ML-r²SCAN+rVV10 predicts that amorphous Ga42Si10Se31S17 (remark: a learned potential made the glass) has a dens. of 4.27 g cm⁻³.
ML-r²SCAN+rVV10 predicts that melt-quenched amorphous Nb₀.₅₆Ga₀.₂₆P₀.₁₈O₂.₂₄ (remark: a learned potential made the glass) has a dens. of 3.94 g cm⁻³.
ML-r²SCAN+rVV10 predicts that amorphous Se88La12 oxide (remark: a learned potential made the glass) has a dens. of 4.38 g cm⁻³.
ML-r²SCAN+rVV10 predicts that amorphous Ge32Sb8Se60 (remark: a learned potential made the glass) has a dens. of 4.57 g cm⁻³.
ML-r²SCAN+rVV10 predicts that melt-quenched amorphous B₀.₄₈Si₀.₄₇Na₀.₀₅O₁.₆₈₅ (remark: a learned potential made the glass) has a dens. of 2.06 g cm⁻³.
ML-r²SCAN+rVV10 gives melt-quenched amorphous Al₀.₆₉Ta₀.₁₉Si₀.₁₂OxNy (N/(N+O) = 0.4) (remark: a learned potential made the glass) a dens. of 4.69 g cm⁻³.
ML-r²SCAN+rVV10 predicts that melt-quenched amorphous Hf₀.₇₂La₀.₂₈OxNy (N/(N+O) = 0.45) (remark: a learned potential made the glass) has a dens. of 8.72 g cm⁻³.
ML-r²SCAN+rVV10 predicts that amorphous Ba77In16Sn7 oxide (remark: a learned potential made the glass) has a dens. of 5.71 g cm⁻³.
ML-r²SCAN+rVV10 gives amorphous Al42Hf37Ta21 oxide (remark: a learned potential made the glass) a dens. of 7.00 g cm⁻³.
ML-r²SCAN+rVV10 predicts that melt-quenched amorphous S₀.₉Sb₀.₁ (remark: a learned potential made the glass) has a dens. of 2.47 g cm⁻³.
ML-r²SCAN predicts that a-Al₄₉B₁₄Zr₃₇ (remark: a learned potential made the glass) has a dens. of 4.69 g cm⁻³.
ML-r²SCAN+rVV10 predicts that melt-quenched amorphous Zn₀.₄₁In₀.₂₃Sn₀.₁₉Al₀.₁₇O₁.₃₉ (remark: a learned potential made the glass) has a dens. of 5.80 g cm⁻³.
ML-r²SCAN+rVV10 gives melt-quenched amorphous As₅S₁₆Sb₇₃Te₆ (remark: a learned potential made the glass) a dens. of 5.67 g cm⁻³.
ML-r²SCAN+rVV10 gives melt-quenched amorphous Bi₀.₅₂Mg₀.₂₈Zr₀.₂O₁.₄₆ (remark: a learned potential made the glass) a dens. of 6.91 g cm⁻³.
ML-r²SCAN+rVV10 predicts that melt-quenched amorphous Ge₂₆S₁₃Te₆₁ (remark: a learned potential made the glass) has a dens. of 5.02 g cm⁻³.
ML-r²SCAN+rVV10 gives amorphous Ni56Pb27Co17 oxide (remark: a learned potential made the glass) a dens. of 6.99 g cm⁻³.